ML estimates

When TaAsF$_{10}$(1-10) surface (space group P-1, triclinic) (from the bulk band edges) is calculated with ML-HSE06, the ionization potential is 11.86 eV.
When the (111) surface of Sm3SbO3 (space group C2/m) (from the bulk band edges) is calculated with ML-r2SCAN (remark: 4f levels left out), the ionization potential is 3.12 eV.
We ran ML-HSE06 on La$_{3}$Ti$_{2}$N$_{5}$Se$_{2}$(11-20) surface (space group R3c, rhombohedral) (from the bulk band edges) and found that its ionization potential is 4.30 eV.
When the (201) surface of P2TeO2 (space group C2/m) (from the bulk band edges) is calculated with ML-HSE06, the ionization potential is 5.50 eV.
When Cs$_{2}$RbTaPo$_{4}$(211) surface (space group I-42m, tetragonal) (from the bulk band edges) is calculated with ML-HSE06, the ionization potential is 4.26 eV.
When Sr$_{2}$Ti$_{3}$V$_{2}$O$_{12}$(001) surface (space group I4/mmm, tetragonal) (from the bulk band edges) is calculated with ML-HSE06, the ionization potential is 5.89 eV.
We ran ML-r2SCAN on Ac$_{2}$Be$_{6}$C$_{2}$Br$_{2}$O$_{5}$(010) surface (space group Pc, monoclinic) (from the bulk band edges) and found that its ionization potential is 4.63 eV.
When the (001) surface of BiInS3 (space group P21/m) (from the bulk band edges) is calculated with ML-HSE06, the ionization potential is 6.57 eV.
When RuMo$_{2}$Se$_{4}$(001) surface (space group P-1, triclinic) (from the bulk band edges) is calculated with ML-r2SCAN, the ionization potential is 5.28 eV.
When the (110) surface of Mg3Mn2Zn2SiO9 (space group F-43m) (from the bulk band edges) is calculated with ML-HSE06, the ionization potential is 5.53 eV.
We ran ML-r²SCAN+rVV10 on the (001) surface of Ba2CdSbP (space group P21/m) (from the bulk band edges) and found that its ionization potential is 2.44 eV.
We ran ML-HSE06 on RbGa$_{3}$S$_{5}$(011) surface (space group P2$_{1}$/c, monoclinic) (from the bulk band edges) and found that its ionization potential is 6.16 eV.
When the (10-1) surface of Ba2SnS2Se2 (space group P21/m) (from the bulk band edges) is calculated with ML-r²SCAN+rVV10, the ionization potential is 4.54 eV.
When the (01-15) surface of Lu2SiI2 (space group R-3m) (from the bulk band edges) is calculated with ML-HSE06, the ionization potential is 4.61 eV.
We ran ML-r2SCAN on the (112) surface of GaInP2 (space group P-4m2) (from the bulk band edges) and found that its ionization potential is 5.36 eV.
We ran ML-HSE06 on Ba$_{9}$O$_{4}$Cl$_{10}$(001) surface (space group P4/n, tetragonal) (from the bulk band edges) and found that its ionization potential is 5.98 eV.
When a (100) slab of strontium metaphosphate (SrP$_{2}$O$_{6}$) (space group Fd-3m, cubic) (from the bulk band edges) is calculated with ML-HSE06, the ionization potential is 8.81 eV.
We ran ML-HSE06 on Zn$_{8}$Ti$_{7}$OsN$_{16}$(20-1) surface (space group P1, triclinic) (from the bulk band edges) and found that its ionization potential is 4.91 eV.
When double perovskite La$_{2}$MgMnO$_{6}$(10-1) surface (from the bulk band edges) is calculated with ML-HSE06, the ionization potential is 7.03 eV.
We ran ML-HSE06 on Ti$_{3}$TcO$_{8}$(101) surface (space group C222, orthorhombic) (from the bulk band edges) and found that its ionization potential is 6.97 eV.
We ran ML-r²SCAN+U on Sr$_{2}$FeGe$_{2}$O$_{7}$(110) surface (space group P-42$_{1}$m, tetragonal) (from the bulk band edges) and found that its ionization potential is 4.24 eV.
We ran ML-r2SCAN on Sr$_{3}$PtTe$_{4}$(001) surface (space group Pmma, orthorhombic) (from the bulk band edges) and found that its ionization potential is 4.49 eV.
When Sr$_{3}$Mg$_{2}$Cu$_{2}$As$_{4}$(10-11) surface (space group P-3m1, trigonal) (from the bulk band edges) is calculated with ML-HSE06, the ionization potential is 3.09 eV.
When a (110) slab of tin(II) selenide (SnSe) (space group F-43m, cubic) (from the bulk band edges) is calculated with ML-HSE06, the ionization potential is 4.82 eV.
When Am$_{2}$Hf$_{4}$O$_{11}$(10-1) surface (space group C2/c, monoclinic) (from the bulk band edges) is calculated with ML-r2SCAN, the ionization potential is 4.78 eV.
We ran ML-HSE06 on a (10-10) slab of yttrium trifluoride (YF$_{3}$) (space group P6$_{3}$/m, hexagonal) (from the bulk band edges) and found that its ionization potential is 10.70 eV.
When Na₂LiGaP₂(010) (space group #64) (from the bulk band edges) is calculated with ML-r2SCAN, the ionization potential is 2.70 eV.
When a (1-11) slab of disodium ditungstate (Na$_{2}$W$_{2}$O$_{7}$) (space group P-1, triclinic) (from the bulk band edges) is calculated with ML-r2SCAN, the ionization potential is 7.62 eV.
When Sn$_{2}$Se$_{3}$O(-111) surface (space group P-1, triclinic) (from the bulk band edges) is calculated with ML-HSE06, the ionization potential is 6.65 eV.
When BaInNbO$_{5}$(110) surface (space group C2/c, monoclinic) (from the bulk band edges) is calculated with ML-HSE06, the ionization potential is 6.33 eV.
When the (101) surface of Sr5Ag2O8 (space group I4/mmm) (from the bulk band edges) is calculated with ML-r2SCAN, the ionization potential is 5.13 eV.
We ran ML-r2SCAN on BaCe$_{2}$ZnS$_{5}$(110) surface (space group I4/mcm, tetragonal) (from the bulk band edges) and found that its ionization potential is 3.92 eV.